Estimated by a model fitted to DFT

alpha-Al2O3 (space group R-3c), Li on Al's site next to Ti on Al's site
functional: ML-estimated HSE06
remark: shallow levels aren't counted
-2/-3 charge-state transition energy above the VBM: 7.37 eV

monoclinic HfO2 (space group P21/c), Br at a site normally held by O directly beside an interstitial O atom
functional: estimated HSE06
binding energy (positive if they attract) (between neutral defects): 3.28 eV

4H-SiC, Al-on-C substitution and a single Ge atom replacing Si side by side
functional: surrogate HSE06
binding energy for Al_C(+1) + Ge_Si(0) → Al_C–Ge_Si(+1): 0.21 eV